Formula  Functional  Remark  Young's modulus of elasticity [GPa]
glassy W65Ta4B31  ML-DFT (r2SCAN)  a learned potential made the glass; the modulus is about 15% above a fully relaxed glass's  285
(In2O3)0.418(SnO2)0.468(GeO2)0.113 glass  ML-r2SCAN+rVV10  a learned potential made the glass  112